Ba6Ag2SnTe3 (C2/m) by ML-r²SCAN+rVV10 -> B_0 27.0 GPa
In7Ru24Au (Pm-3m) by ML-r2SCAN -> intrinsic resistivity at 300 K 48 micro-ohm cm
Nb-O-N glass (N/(N+O) = 0.07) by ML-r2SCAN (remark: a learned potential made the glass) -> static dielectric constant ε_0 26.1
amorphous SiO2/HfO2 with an oxide layer of 75% Ti and 25% Sm by ML-r2SCAN (remark: a learned potential made the glass; this method failed a lab check; the HfO2 is largely crystalline) -> threshold voltage shift ΔV_th -0.159 V
YAlTiO5 (P21), titanium vacancy hopping, ion charge: 2, path: the easiest by ML-r²SCAN+rVV10 on a learned potential's paths -> E_m 2.17 eV
Ca2Ta6Cr7Ga3SiRh2 (R3) by ML-r2SCAN -> shear modulus 71 GPa
AgTe2Ir4S6 (Cmmm) by ML-r²SCAN, quasi-harmonic to first order -> r2SCAN-calculated average linear thermal expansivity at room temperature 7.5 ×10⁻⁶ K⁻¹
ordered Ta1.25Nb3.75Ge3O (101) surface (Pm) by ML-r2SCAN -> workfunction 4.15 eV
2L-TaNi2TeSe by ML-r²SCAN+rVV10 (remark: this method failed a lab check) -> W_sep 0.366 J/m2
Na(110) on Y2Si2O7(110) (thortveitite structure) by ML-r²SCAN+rVV10 with HSE06 band edges -> n-type SBH 1.31 eV
Y3Ti2Ba6 (I4/mmm) by ML-r2SCAN -> estimated electronic band gap 0.00 eV
Y2CoZn6 (Fm-3m) by ML-r2SCAN -> B_0 84 GPa
U5O14Cl2 (P21) by ML-r²SCAN+rVV10 -> estimated electronic band gap 1.70 eV
Ca2Hf3S8 (Pbam), point defect Mn(Hf) by ML-DD-RSH-CAM (remark: further charges may be stable) -> (0/1-) level relative to the valence band maximum 0.68 eV
non-crystalline Ni–Si–B–C (71 at.% Ni, 3 at.% Si, 18 at.% B and 8 at.% C) by ML-r2SCAN (remark: a learned potential made the glass) -> mass per unit volume 8.03 g/cm3
ZnSiN2 (100) with a NbGe2 (10-11) overlayer by ML-r²SCAN+rVV10 with HSE06 band edges (remark: this method failed a lab check) -> n-type SBH 2.45 eV
NiPbGe (Cmcm) by ML-r2SCAN -> B_0 60 GPa
Ti3Mo2Co (P4/mmm) by ML-r2SCAN -> plasma energy ħω_p 4.98 eV
β-Al1.25Ga0.75O3/β-Al0.75Ga1.25O3 heterojunction, coherently strained to (010)-oriented β-In0.25Ga1.75O3 by an ML model of a dielectric-dependent hybrid + SOC (remark: this method failed a lab check) -> valence band offset of β-Al1.25Ga0.75O3 with respect to β-Al0.75Ga1.25O3 -0.09 eV
ordered Ti2Ge0.5Si0.5 (P4/mcc), Ge and Ti on each other's sites, charge: 0 by ML-r2SCAN -> formation energy of a pair of neighbouring anti-site defects 3.66 eV
Cs2RbBi2NbV2O12 (C2/c), at 300 K by ML-r2SCAN -> isotopically pure lattice thermal conductivity 0.84 W m⁻¹ K⁻¹
WSi2/Ge (110) interface by ML-r²SCAN with HSE06 band edges (remark: this method failed a lab check) -> n-type SBH 0.57 eV
ZnGeSe3 (C2221), (021) surface by ML-RPBE -> RPBE adsorption energy of Cl 0.12 eV
yttrium silicon magnesium oxide glass (Si/(Y+Si+Mg) = 0.09, Mg/(Y+Si+Mg) = 0.07) by ML-r²SCAN+rVV10 (remark: a learned potential made the glass) -> energy of formation from the elements -3.71 eV/atom